Estimated by a model fitted to DFT

- zinc-blende GaSb (space group F-43m), Si on the Ga sublattice directly beside C on the Ga sublattice: estimated HSE06 charge-neutral pair binding energy 0.52 eV
- zinc-blende SiGe (space group F-43m), substitutional Al on the Ge site as a nearest neighbour of S substituting for Ge, an ordered alloy: ML-estimated HSE06 (remark: shallow levels aren't counted) ε(+1/0) above the valence band maximum 0.86 eV
- periclase (MgO), complex formed by a vanadium interstitial and a titanium substitutional on magnesium: surrogate HSE06 pairing energy (($\mathrm{Ti_{Mg}}$-$\mathrm{vanadium_{i}}$)$^{••}$ formed from $\mathrm{Ti_{Mg}}^{•}$ + $\mathrm{vanadium_{i}}^{•}$, energy released on pairing) 0.12 eV
- LiTaO3 (space group R3c), +4 state of interstitially diffusing Hf, rhombohedral: estimated HSE06 long-range migration barrier 3 eV
- silicon, Au_Si substitutional defect paired with the Al_Si substitutional defect at nearest-neighbour distance: ML-HSE06 (remark: shallow levels aren't counted) energy of the +1/0 transition above the valence band top 0.13 eV
- 4H-SiC (space group P63mc), Ga on the Si site beside Cd on the C site: ML-estimated HSE06 (remark: shallow levels aren't counted) location of ε(-2/-3) above the valence band edge 2.88 eV
- CdTe (space group F-43m), mobile interstitial Zr in the +2 charge state, zinc-blende: ML-predicted HSE06 long-range migration barrier 1.21 eV
- cassiterite (SnO2), Na on the Sn site beside C on the Sn site: surrogate HSE06 binding energy of the pair in charge state -2 1.48 eV
- hexagonal La2O3, first-neighbour pair formed by a single Fe atom replacing La and one Ge atom in place of a host La atom: ML-estimated HSE06 (remark: shallow levels aren't counted) ε(+3/+2) above the valence band maximum 0.34 eV
- baddeleyite-type HfO2, La on Hf's site next to interstitial Be: estimated HSE06 binding energy (attraction positive) for La_Hf(0) + Be_i(+2) → La_Hf–Be_i(+2) 0.29 eV
- beta-Si3N4, Se on N's site next to Zr on Si's site: surrogate HSE06 (remark: shallow levels aren't counted) -2/-3 ionization level above the VBM 5.6 eV
- zinc-blende ZnS (space group F-43m), Ag on Zn's site next to interstitial C: ML-HSE06 energy gain upon Ag_Zn(-1) + C_i(0) → Ag_Zn–C_i(-1) 0.54 eV